Estimates for ideal, clean interfaces

Hf(0001) bonded to V-terminated VB2(0001)
functional: surrogate r²SCAN+rVV10
remark: this method has passed no lab check, and failed one on pairs that react
interfacial work of separation: 4.72 J/m2

Os(0001)/Y6WO12(10-11) stack
functional: surrogate r²SCAN+rVV10
remark: this method failed a lab check: work of separation
interfacial work of separation: 1.73 J/m2

Cu3Al(100)/ThO2(111) stack
functional: surrogate r²SCAN+rVV10
remark: this method failed a lab check: work of separation
interfacial work of separation: 1.04 J/m2

Cu2WS4(001)/rhombohedral LaAlO3(01-12) stack
functional: surrogate r²SCAN+rVV10
interfacial work of separation: 0.37 J/m2

TaTe4(100)/SrCaGe(100) stack
functional: surrogate r²SCAN+rVV10
remark: this method failed a lab check: work of separation
interfacial work of separation: 1.46 J/m2

Pna21 ZnCl2(110) on R-3m RbErS2(10-11)
functional: surrogate r²SCAN+rVV10
interfacial work of separation: 0.73 J/m2

Co2B(101)/SiS2(110) stack
functional: surrogate r²SCAN+rVV10
remark: this method failed a lab check: work of separation
interfacial work of separation: 0.8 J/m2

BaH2(001)/wurtzite CuI(10-10) stack
functional: surrogate r²SCAN+rVV10
interfacial work of separation: 0.99 J/m2

P63/mmc InSe(0001) on P2/c YTaO4(010)
functional: surrogate r²SCAN+rVV10
interfacial work of separation: 0.32 J/m2

Pm-3m SmRh(110) on I-42d ZnSnP2(110)
functional: surrogate r²SCAN+rVV10
remark: this method failed a lab check: work of separation
interfacial work of separation: 2.17 J/m2

Ba2ZrO4(001)/Sr2Si(001) stack
functional: surrogate r²SCAN+rVV10
interfacial work of separation: 0.77 J/m2

IrO2(100)/Rh(111) stack
functional: surrogate r²SCAN+rVV10
interfacial work of separation: 2.89 J/m2

La2O2Te(101)/CdAs2(100) stack
functional: surrogate r²SCAN+rVV10
interfacial work of separation: 0.59 J/m2

R-3m Ti8C5(0001) on Im-3m Nb(111)
functional: surrogate r²SCAN+rVV10
interfacial work of separation: 4.35 J/m2

SrCaSn(100)/MgWO4(010) stack
functional: surrogate r²SCAN+rVV10
interfacial work of separation: 0.88 J/m2

Zn(0001) bonded to C-terminated Ti3AlC(001)
functional: surrogate r²SCAN+rVV10
remark: this method has passed no lab check, and failed one on pairs that react
interfacial work of separation: 2.24 J/m2

NiSi(011)/Sn(110) stack
functional: surrogate r²SCAN+rVV10
interfacial work of separation: 1.78 J/m2

FeBO3(10-14)/Cr2O3(10-11) stack
functional: surrogate r²SCAN+rVV10
interfacial work of separation: 1.25 J/m2

Ti2InN(0001)/ZrW2(110) stack
functional: surrogate r²SCAN+rVV10
interfacial work of separation: 4.45 J/m2

K2Se(111)/TiS2(0001) stack
functional: surrogate r²SCAN+rVV10
interfacial work of separation: 0.36 J/m2

Re(0001)/Ni3S2(01-12) stack
functional: surrogate r²SCAN+rVV10
interfacial work of separation: 3.24 J/m2

CaH2(001)/KAuO2(001) stack
functional: surrogate r²SCAN+rVV10
interfacial work of separation: 0.25 J/m2

LaH2(110)/TiSi(001) stack
functional: surrogate r²SCAN+rVV10
interfacial work of separation: 1.57 J/m2

TiAlN2(001) [rock salt (100)]/Pd13Te3(100) stack
functional: surrogate r²SCAN+rVV10
interfacial work of separation: 2.64 J/m2